Sc2GeSe5 [P-1], (10-1) facet, from the bulk band edges; ML-r2SCAN+rVV10; ionization energy: 5.9 eV
Al2Se3 [Cmc21], (110) facet, from the bulk band edges; ML-DFT-r2SCAN; ionization energy: 6.3 eV
KEuO2 [R-3m], (10-11) surface, from the bulk band edges; ML-DFT-r2SCAN; ionization energy: 2.6 eV
Ba3Ga2WO9 [P63/mmc], (11-20) facet, from the bulk band edges; ML-DFT-HSE06; ionization energy: 7.0 eV